* MgTm2Ba3B10O22 (Pnma, No. 62), at 300 K: ML-r2SCAN meta-GGA lattice thermal conductivity (c) 2.48 W/(m K)
* CsYHgSe3 (Cmcm), at 300 K: ML-r2SCAN+rVV10 lattice thermal conductivity (c) 1.18 W/(m K)
* Pb3Se2O2 (Cmmm), at 300 K: ML-r2SCAN+rVV10 lattice thermal conductivity (c) 1.07 W/(m K)
* La2O3 (lanthanum sesquioxide) (P21/c, No. 14), at 300 K: ML-r2SCAN meta-GGA lattice thermal conductivity (c) 2.40 W/(m K)
* GeSbSe (Pnna, No. 52), at 300 K: ML-r2SCAN+rVV10 lattice thermal conductivity (c) 0.71 W/(m K)
* SnAu2SiS4 (I222), at 300 K: ML-r2SCAN+rVV10 lattice thermal conductivity (c) 0.73 W/(m K)
* Sn2SrN2 (R-3m, No. 166), at 300 K: ML-r2SCAN+rVV10 lattice thermal conductivity (c) 3.34 W/(m K)
* Mg5BaSi3 (Cmcm, No. 63), at 300 K: ML-r2SCAN meta-GGA lattice thermal conductivity (c) 1.42 W/(m K)
* W3Te4Se2 (P3m1, No. 156), at 300 K: ML-r2SCAN+rVV10 lattice thermal conductivity (c) 1.10 W/(m K)
* CrCo3Mn2S8 (R-3m, No. 166), at 300 K: ML-r2SCAN meta-GGA lattice thermal conductivity (c) 19.5 W/(m K)
* ZnPrCsSe3 (Cmcm, No. 63), at 300 K: ML-r2SCAN+rVV10 lattice thermal conductivity (c) 0.98 W/(m K)
* In2NaCsTe4 (P4/mcc, No. 124), at 300 K: ML-r2SCAN meta-GGA lattice thermal conductivity (c) 1.23 W/(m K)
* CuSrP2O7 (P21/c, No. 14), at 300 K: ML-r2SCAN+U lattice thermal conductivity (c) 2.49 W/(m K)
* YSiGaO5 (Pbam, No. 55), at 300 K: ML-r2SCAN+U lattice thermal conductivity (c) 9.1 W/(m K)
* ScY5N6 (C2/m, No. 12), at 300 K: ML-r2SCAN meta-GGA lattice thermal conductivity (c) 7.8 W/(m K)
* FeMn2As4O14 (P-1, No. 2), at 300 K: ML-r2SCAN+U lattice thermal conductivity (c) 2.56 W/(m K)
* AlYF6 (R-3, No. 148), at 300 K: ML-r2SCAN meta-GGA lattice thermal conductivity (c) 2.75 W/(m K)
* Ba3Sb2P4 (P21), at 300 K: ML-r2SCAN+rVV10 lattice thermal conductivity (c) 1.08 W/(m K)
* GaYCa2S5 (Cmc21, No. 36), at 300 K: ML-r2SCAN meta-GGA lattice thermal conductivity (c) 1.17 W/(m K)
* RbLiCu2Cl4 (I222), at 300 K: ML-r2SCAN+rVV10 lattice thermal conductivity (c) 0.55 W/(m K)
* TiFe4Si3 (P4/mmm), at 300 K: ML-r2SCAN meta-GGA lattice thermal conductivity (c) 41 W/(m K)
* LiV3O8 (lithium trivanadate) (C2/c, No. 15), at 300 K: ML-r2SCAN meta-GGA lattice thermal conductivity (c) 2.52 W/(m K)
* CuTi2O10As2 (P21/c, No. 14), at 300 K: ML-r2SCAN meta-GGA lattice thermal conductivity (c) 3.41 W/(m K)
* SrLu2O4 (strontium lutetium oxide) (Pnma, No. 62), at 300 K: ML-r2SCAN meta-GGA lattice thermal conductivity (c) 4.5 W/(m K)
* Na2MgC2O6 (R-3, No. 148), at 300 K: ML-r2SCAN meta-GGA lattice thermal conductivity (c) 2.49 W/(m K)
* LaF3 (lanthanum(III) fluoride) (P63/m, No. 176), at 300 K: ML-r2SCAN meta-GGA lattice thermal conductivity (c) 5.6 W/(m K)
* YLaP2O8 (I-4m2, No. 119), at 300 K: ML-r2SCAN meta-GGA lattice thermal conductivity (c) 11.2 W/(m K)
* AgGaO2 (silver gallate) (P63/mmc, No. 194), at 300 K: ML-r2SCAN meta-GGA lattice thermal conductivity (c) 31.8 W/(m K)
* SrH2 (strontium dihydride) (Pnma, No. 62), at 300 K: ML-r2SCAN meta-GGA lattice thermal conductivity (c) 8.2 W/(m K)
* Ag10Na3S3Cl7 (P4/nbm, No. 125), at 300 K: ML-r2SCAN meta-GGA lattice thermal conductivity (c) 0.46 W/(m K)
* SnBe2O4 (Imma, No. 74), at 300 K: ML-r2SCAN meta-GGA lattice thermal conductivity (c) 25.0 W/(m K)
* scheelite-type rubidium metaperiodate, at 300 K: ML-r2SCAN meta-GGA lattice thermal conductivity (c) 0.89 W/(m K)